Learned estimates of DFT results for materials that may not exist:

ML-r2SCAN meta-GGA predicts that a KGdO2(0 0 1) slab in I4_1/amd, tetragonal has a surface formation energy of 0.58 J/m2.